Values estimated by a neural network for known or invented materials (not first-principles results)

an ML model of a dielectric-dependent hybrid+SOC run on junction between SrHfO3 and YLuO3 on a (001) GdScO3 substrate (remark: this method failed a lab check) finished: electron barrier from the first layer into the second = 1.00 eV
an ML model of a dielectric-dependent hybrid+SOC run on junction between β-AlxIn1−xGaO3 (x = 0.75) and β-(AlxGa1−x)2O3 (x = 0.375) on a (010) β-Al0.25Ga1.75O3 substrate (remark: this method failed a lab check) finished: electron barrier from the first layer into the second = 0.28 eV
an ML model of a dielectric-dependent hybrid+SOC run on junction between β-Ga2O3 and β-(InxGa1−x)2O3 (x = 0.25) on a (001) β-Al0.25Ga1.75O3 substrate (remark: this method failed a lab check) finished: electron barrier from the first layer into the second = -0.37 eV
an ML model of a dielectric-dependent hybrid+SOC run on β-Al1.25In0.25Ga0.5O3/β-Al0.5Ga1.5O3 on β-Al0.75Ga1.25O3(−201) (remark: this method failed a lab check) finished: electron barrier from the first layer into the second = -0.40 eV
an ML model of a dielectric-dependent hybrid+SOC run on junction between β-(AlxGa1−x)2O3 (x = 0.375) and β-Al1.25In0.5Ga0.25O3 on a (−201) β-Ga2O3 substrate (remark: this method failed a lab check) finished: electron barrier from the first layer into the second = 0.05 eV
an ML model of a dielectric-dependent hybrid+SOC run on junction between SrHfxSn1−xO3 (x = 0.5) and LaYO3 on a (001) PbHf0.5Sn0.5O3 substrate (remark: this method failed a lab check) finished: electron barrier from the first layer into the second = 0.74 eV
an ML model of a dielectric-dependent hybrid+SOC run on KSbO3/La0.5Y0.5LuO3 on LSAT(001) (remark: this method failed a lab check) finished: electron barrier from the first layer into the second = 3.95 eV
an ML model of a dielectric-dependent hybrid+SOC run on junction between β-AlInxGa1−xO3 (x = 0.5) and β-AlGaO3 on a (010) β-Al1.5Ga0.5O3 substrate (remark: this method failed a lab check) finished: electron barrier from the first layer into the second = 1.29 eV
an ML model of a dielectric-dependent hybrid+SOC run on β-Al0.75In0.5Ga0.75O3/β-Al1.25Ga0.75O3 on β-Al0.5Ga1.5O3(001) (remark: this method failed a lab check) finished: electron barrier from the first layer into the second = 1.13 eV
an ML model of a dielectric-dependent hybrid+SOC run on SrZrO3/Sr0.5Ca0.5ZrO3 on BiSc0.5In0.5O3(001) (remark: this method failed a lab check) finished: electron barrier from the first layer into the second = 0.01 eV
an ML model of a dielectric-dependent hybrid+SOC run on junction between SrHfxGe1−xO3 (x = 0.5) and NaSbO3 on a (001) LaGaO3 substrate (remark: this method failed a lab check) finished: electron barrier from the first layer into the second = -4.02 eV
an ML model of a dielectric-dependent hybrid+SOC run on CaZrO3/Ba0.5Pb0.5Zr0.5Sn0.5O3 on KTaO3(001) (remark: this method failed a lab check) finished: electron barrier from the first layer into the second = -1.20 eV
an ML model of a dielectric-dependent hybrid+SOC run on junction between KAsO3 and LaScO3 on a (001) PrScO3 substrate (remark: this method failed a lab check) finished: electron barrier from the first layer into the second = 3.95 eV
an ML model of a dielectric-dependent hybrid+SOC run on PbTiO3/LaGa0.5Sc0.5O3 on PbHf0.5Ge0.5O3(001) (remark: this method failed a lab check) finished: electron barrier from the first layer into the second = 3.02 eV
an ML model of a dielectric-dependent hybrid+SOC run on junction between KTaxSb1−xO3 (x = 0.25) and YScO3 on a (001) K0.5Ag0.5TaO3 substrate (remark: this method failed a lab check) finished: electron barrier from the first layer into the second = 3.95 eV
an ML model of a dielectric-dependent hybrid+SOC run on junction between β-(InxGa1−x)2O3 (x = 0.125) and β-(AlxGa1−x)2O3 (x = 0.375) on a (010) β-Al1.5In0.5O3 substrate (remark: this method failed a lab check) finished: electron barrier from the first layer into the second = 1.03 eV